These notes report only estimates from a machine-learned model of what the named methods would give, not calculations or measurements. Some random noise has been added.

Entry for a single Ge3BV defect in silicon: ML-predicted HSE06 total binding energy (fully separated minus clustered, neutral charge states throughout) = 2.34 eV.
The relaxed film-substrate work of separation obtained with ML-predicted r2SCAN+rVV10 for an interface holding B at an areal density of 3.1 nm^-2 between Mg(0001) and YSi(010) (CrB structure) (remark: this method has passed no lab check, and failed one on pairs that react) is 1.8 J/m².
With exchange and correlation described by ML-predicted HSE06, the binding energy of the added interstitial for the Nb_i defect held at a monovacancy with four Si substituted in its first shell in Ge (remark: all defects neutral) is 3.4 eV.
Property: work of separation; system: an overlayer of Mo(110) on NbB(111) (CrB structure) with C at a dose of 6.8e14 cm^-2 at the buried interface (remark: not checked against measurements); ML-predicted r2SCAN value: about 4.2 J/m2.
In ML-predicted HSE06, the binding energy (drop in energy from two distant neutral defects to one neutral pair) associated with a pair of adjacent defects in cubic BN comprising Br occupying one N site and the As_N substitutional defect is 0.7 eV.
With the ML-predicted HSE06 functional, the trap binding energy (last interstitial only, all species neutral, positive if trapped) for the defect in silicon made by adding an extra O atom between lattice sites to the dopant-decorated vacancy Sn4V works out to 0.37 eV.
With the ML-predicted r2SCAN functional, the relaxed separation work (lower of the values for leaving the impurity on the film or on the substrate) for Ta2C(01-12) (anti-CdI2 structure) covered first with a sheet density of 1.2e15 O atoms per cm² and then with NiAl(110) (remark: not checked against measurements) works out to 1.2 J/m2.
Q: What is the ML-predicted HSE06 trapping energy (energy released when the neutral cluster binds one more neutral interstitial) for the defect in germanium made by adding an interstitial vanadium atom to a cluster of three Se substituted next to a vacancy? A: about 1.8 eV.
This section concerns an interstitial vanadium atom at the interface that Si(110) forms with TiAl2 (remark: an idealized interface), whose segregation energy per atom (most stable interface position minus a position inside the semiconductor) in ML-predicted r2SCAN is -2.1 eV.
